Surrogate-model predictions

InGaZnO4 (P2/m), Be_Ga-O_i complex, an ordered alloy | ML-estimated HSE06 | neutral-state association energy: 1.19 eV
quartz-type GeO2, Zn_Ge-Be_i pair | surrogate HSE06 | pair binding energy at total charge +2: 1.14 eV
monoclinic HfO2 (P21/c), first-neighbour pair formed by an extra H atom between lattice sites and the Mo_Hf substitutional defect | ML-predicted HSE06 | energy gain upon Mo_Hf(0) + H_i(-1) → Mo_Hf–H_i(-1): 0.17 eV
low quartz (SiO2), Te in place of one O atom paired with a Li interstitial | surrogate HSE06 | association energy for Te_O(0) + Li_i(+1) → Te_O–Li_i(+1): 0.28 eV
baddeleyite (ZrO2), carbon interstitial beside a beryllium atom at an interstitial site | ML-estimated HSE06 | binding energy of the pair in charge state +2: 0.85 eV
cubic ZnSe, first-neighbour pair formed by the Cr interstitial and N at a site normally held by Se | estimated HSE06 | binding energy for all-neutral constituents: 2.57 eV
α-Al2O3 (R-3c), C_O-Co_i pair | surrogate HSE06 | energy gain upon C_O(+3) + Co_i(+2) → C_O–Co_i(+5): -1.17 eV
bixbyite In2O3, Al atom occupying an In site paired with a Be_In substitution | ML-HSE06 | binding energy of the complex formed via Al_In(+1) + Be_In(+1) → Al_In–Be_In(+2): 0.36 eV
wurtzite AlN, single Na atom replacing Al with C occupying one Al site as its nearest neighbour | ML-predicted HSE06 | binding energy (Fermi level at mid-gap): 1.84 eV
zinc-blende SiGe (F-43m), Pd_Ge substitutional defect in the first coordination shell of substitutional B on the Si site, an ordered alloy | ML-HSE06 | binding energy (positive if they attract) (between neutral defects): 0.6 eV
zinc-blende AlAs (F-43m), B_Al-Li_Al pair | ML-predicted HSE06 | binding energy (positive if they attract) (B_Al(0) + Li_Al(-2) → B_Al–Li_Al(-2)): 0.06 eV
orthorhombic Si2N2O, Zn occupying one Si site adjacent to the B-on-Si substitution | ML-HSE06 | binding energy for E_F pinned at the valence band's top: 0.8 eV
cubic Sc2O3 (Ia-3), 1NN complex of the Mg-on-Sc substitution with the Cr interstitial | estimated HSE06 | E_B (neutral): 4.22 eV
2H-WSe2, extra, interstitial hydrogen atom beside a Mg_W substitution | surrogate HSE06 | reaction energy gain for Mg_W(-2) + H_i(+1) → Mg_W–H_i(-1): 1.25 eV
rhombohedral LaAlO3, first-neighbour pair formed by substitutional P on the Al site and a single Ca atom replacing La | estimated HSE06 | binding energy (positive if they attract) (Ca_La(-1) + P_Al(0) → Ca_La–P_Al(-1)): 0.12 eV
diamond, Al on C's site next to interstitial O | estimated HSE06 | pair binding energy for a Fermi level at mid-gap: 0.91 eV